compound & space group & system & theory & remark & result \\
\hline
Ge0.9375Si0.0625–Ge0.5625Si0.4375 heterointerface on Ge(110) & - & - & ML-HSE06 with spin–orbit coupling & this method failed a lab check & VBO (Si0.0625Ge0.9375 relative to Si0.4375Ge0.5625) 0.2 eV \\
Ga0.8125Al0.1875P–In0.4375Ga0.5625As0.4375P0.5625 heterointerface on AlP(001) & - & - & ML-HSE06 with spin–orbit coupling & this method failed a lab check & CBO (In0.4375Ga0.5625As0.4375P0.5625 relative to Al0.1875Ga0.8125P) -0.1 eV \\
Sr3Si2As4 & #15 & Te_As defect & ML-DD-RSH-CAM & further charges may be stable & (+1/0) thermodynamic transition level above the valence band edge 1.6 eV \\
La(SO4)Cl & #14 & at 300 K & ML-r2SCAN & - & monoisotopic lattice thermal conductivity 1.1 W/(m K) \\
a-N2O5/GaN & - & - & ML-r2SCAN with hybrid band edges & a learned potential made the glass; this method failed a lab check & CBO (N2O5 relative to GaN) 2.7 eV \\
MgPd4Ag2 & C2/m & - & ML-r2SCAN & - & modulus of rigidity (G) 43 GPa \\
Pm-3m LaPd3(111) on P4mm BaTiO3(100) & - & - & ML-r2SCAN+rVV10 & this method failed a lab check & work of separation W_sep 1.9 J m⁻² \\
Ba2CrNbO6 & #123 & - & ML-r2SCAN+U & - & effective hole mass 3.2 m_0 \\
BaReSbO7(01-12) surface & #148 & - & ML-r2SCAN & - & ionization potential 7.5 eV \\
CrAs2 & #12 & - & ML-r2SCAN & - & intrinsic resistivity at 300 K 66 μΩ cm \\
CaCdBeAl2N4 & #10 & - & ML-G0W0 with spin-orbit coupling & - & predicted VBM–CBM gap 3.6 eV \\
FeCo5Y6(010) surface & #65 & - & ML-r2SCAN & - & vacuum work function 3.4 eV \\
BiGa2CrO6(010) surface & #15 & - & ML-r2SCAN+U+rVV10 & - & ionization potential 5.7 eV \\
CaAgAs & P63/mmc & (10-12) surface & ML-r2SCAN & - & vacuum work function 3.4 eV \\
Ag3Sn–ZnO(000-1) interface & - & - & ML-r2SCAN & - & γ_int 0.9 J m⁻² \\
Hf6CBr5 & #12 & - & ML-r2SCAN & - & intrinsic resistivity at 300 K 112 μΩ cm \\
PbZrO3–YInO3 heterointerface on BaHf0.5Ge0.5O3(001) & - & - & an ML model of a dielectric-dependent hybrid with spin–orbit coupling & this method failed a lab check & VBO (PbZrO3 relative to YInO3) 0.7 eV \\
SrCu3O4 & #223 & - & ML-r2SCAN & - & B_0 161 GPa \\
MgNiPd(101) surface & #74 & - & an ML model of the study of adsorption in HSE06+D4 (starting from r2SCAN's structures) & - & HSE06+D4 adsorption energy of hydrogen -0.7 eV \\
Ca2Zn4O7(-112) surface & #2 & - & ML-r2SCAN & - & surface energy σ 0.9 J m⁻² \\
NaBa2TiTe6 & #225 & V_Te⁰ defect, Te-rich & ML-r2SCAN & - & E_f 0.2 eV \\
amorphous As72Ta28 oxynitride with 35% N & - & - & ML-r2SCAN+rVV10 & a learned potential made the glass & formation energy -1.6 eV per atom \\
VPd6Co5 & #65 & - & ML-r2SCAN & - & plasma frequency ω_p 4.2 eV \\
Bi2S3 & Pnma & (201) surface, from the bulk band edges & ML-HSE06 & - & ionization potential 6.1 eV \\